Machine-learning estimates for real and hypothetical materials.

Q: What does ML-HSE06 + SOC give for In0.125Ga0.875P/Al0.8125Ga0.1875As0.625Sb0.375 on GaAs(001) (remark: this method failed a lab check)?
A: The band offset VBM(In0.125Ga0.875P) − VBM(Al0.8125Ga0.1875As0.625Sb0.375) is -0.54 eV.